Surrogate-model predictions

formula  method  remark  work of separation W<sub>sep</sub> [J m⁻²]
BST50 (110) [perovskite (100)] covered by Co<sub>2</sub>FeSi (100)  ML-estimated r2SCAN+rVV10  this method failed a lab check: work of separation  3.1
calcium fluoride (110) covered by thallium bismuth telluride (10-14)  ML-estimated r2SCAN+rVV10  -  0.3
AlInN<sub>2</sub> (100) [wurtzite (11-20)] covered by strontium cyanamide (01-12)  ML-estimated r2SCAN+rVV10  -  1.1
InGaAs<sub>2</sub> (100) [zincblende (110)] covered by palladium monotelluride (10-10)  ML-estimated r2SCAN+rVV10  this method failed a lab check: work of separation  1
strontium metaantimonate (11-20) covered by Sr<sub>3</sub>P<sub>2</sub>O<sub>8</sub> (0001)  ML-estimated r2SCAN+rVV10  -  0.9
ZrCoBi (100) covered by dititanium oxide (0001)  ML-estimated r2SCAN+rVV10  this method failed a lab check: work of separation  3.3
yttrium nitride (100) covered by rhombohedral lanthanum aluminate (01-12)  ML-estimated r2SCAN+rVV10  -  0.9
potassium magnesium hydride (100) covered by barium stannate (100)  ML-estimated r2SCAN+rVV10  -  1.1
Fm-3m Li3Sb(111) on F-43m AlAs(111)A  ML-estimated r2SCAN+rVV10  -  1.1
Pnma Ca2Si(011) on F-43m AlSb(110)  ML-estimated r2SCAN+rVV10  -  1.3
P-6m2 TaN(10-11) on Ibam SiSe2(110)  ML-estimated r2SCAN+rVV10  this method failed a lab check: work of separation  2
lanthanum gallate (010)/gold (001) interface  ML-estimated r2SCAN+rVV10  this method failed a lab check: a work of adhesion's change between two substrates  1.5
yttrium fluoride (001)/cerium (111) interface  ML-estimated r2SCAN+rVV10  this method failed a lab check: a work of adhesion's change between two substrates  1.2
zirconium diboride (10-11) covered by dirhodium phosphide (110)  ML-estimated r2SCAN+rVV10  -  3.4
barium carbonate (001) covered by gallium (111)  ML-estimated r2SCAN+rVV10  this method failed a lab check: work of separation  0.5
Ru<sub>2</sub>Si (100) covered by TmAu (110)  ML-estimated r2SCAN+rVV10  -  3.7
tetragonal barium titanate (110) covered by erbium antimonide (100)  ML-estimated r2SCAN+rVV10  this method failed a lab check: work of separation  1.1
titanium dioxide (101) (I4<sub>1</sub>/amd) covered by MgB<sub>9</sub>N (10-11)  ML-estimated r2SCAN+rVV10  -  2.3
strontium hafnate (010) covered by NbAu<sub>2</sub> (11-20)  ML-estimated r2SCAN+rVV10  this method failed a lab check: work of separation  1.9
palladium diarsenide (110) covered by scandium trialuminide (100)  ML-estimated r2SCAN+rVV10  -  2.4
yttrium orthoferrite (100) covered by tantalum oxynitride (100)  ML-estimated r2SCAN+rVV10  -  1.5
aluminum phosphide (111)A covered by TaRu (111)  ML-estimated r2SCAN+rVV10  this method failed a lab check: work of separation  3.3
silicon diselenide (010) covered by rhombohedral copper aluminum oxide (01-12)  ML-estimated r2SCAN+rVV10  -  0.4
palladium (100) covered by scandium diboride (10-11)  ML-estimated r2SCAN+rVV10  -  4